Surrogate-model predictions

- Bi4Se3 (0001) [R-3m] on a NiTe2 (0001) [P-3m1] substrate: ML-r2SCAN+rVV10 ideal work of separation (W_sep) 0.4 J m-2
- YMg (100) [Pm-3m] on an Er2O2Se (01-11) [P-3m1] substrate: ML-r2SCAN+rVV10 (remark: this method failed a lab check: work of separation) ideal work of separation (W_sep) 1.8 J m-2
- AgMg(110) on Ti5Si3(10−10) (Mn5Si3 structure): ML-r2SCAN+rVV10 (remark: this method has passed no lab check, and failed one on pairs that react) separation work 2.2 J m-2
- VNi3 (112) [I4/mmm] on an YOF (0001) [R-3m] substrate: ML-r2SCAN+rVV10 (remark: this method failed a lab check: work of separation) ideal work of separation (W_sep) 0.7 J m-2
- Nb2Se3 (10-1) [P2_1/m] on a WB (001) [I4_1/amd] substrate: ML-r2SCAN+rVV10 ideal work of separation (W_sep) 1.1 J m-2
- Pm-3m LaMg(110) on P4/nmm PaAs2(001): ML-r2SCAN+rVV10 ideal work of separation (W_sep) 1.8 J m-2
- Zn (0001) on NbB (010): ML-r2SCAN+rVV10 (remark: this method has passed no lab check, and failed one on pairs that react) separation work 3.2 J m-2
- Pm-3n Nb3Sn(111) on P63/mmc GaS(0001): ML-r2SCAN+rVV10 (remark: this method failed a lab check: work of separation) ideal work of separation (W_sep) 0.9 J m-2
- In (001) [I4/mmm] on a FePt (100) [P4/mmm] substrate: ML-r2SCAN+rVV10 ideal work of separation (W_sep) 2.9 J m-2
- Os (0001) [P6_3/mmc] on a MgB9N (0001) [R-3m] substrate: ML-r2SCAN+rVV10 (remark: this method failed a lab check: work of separation) ideal work of separation (W_sep) 5.1 J m-2
- Pd4S (100) [P-42_1c] on a ZrGe (010) [Pnma] substrate: ML-r2SCAN+rVV10 ideal work of separation (W_sep) 3.7 J m-2
- TaNi2 (112) [I4/mmm] on a Cu (111) [Fm-3m] substrate: ML-r2SCAN+rVV10 ideal work of separation (W_sep) 3.5 J m-2
- V (110) on Ta-terminated tungsten carbide-structured TaN (10−12): ML-r2SCAN+rVV10 (remark: this method has passed no lab check, and failed one on pairs that react) separation work 4.3 J m-2
- NiGe (001) [Pnma] on a CuSe2 (010) [Pnnm] substrate: ML-r2SCAN+rVV10 ideal work of separation (W_sep) 1.3 J m-2
- Pnma TiB(210) on Pm-3m TiRu(100): ML-r2SCAN+rVV10 ideal work of separation (W_sep) 5.5 J m-2
- Fm-3m Pt(111) on F-43m GaP(110): ML-r2SCAN+rVV10 (remark: this method failed a lab check: work of separation) ideal work of separation (W_sep) 2.6 J m-2